Learned estimates of DFT results (not first-principles results)

Crystal & Space group & System & Theory & Remark & Result \\
\hline
CuS$_2$/BAs (001) Schottky contact & - & - & ML-r²SCAN with HSE06 band edges & this method failed a lab check & Φ$_{Bn}$ 1.0 eV \\
ScAgP$_2$S$_6$ & P$\bar{3}$1c & sulfur-site arsenic & ML-r²SCAN+rVV10 with HSE06 band edges & further charges may be stable & acceptor ionization energy (0/−) 1.4 eV \\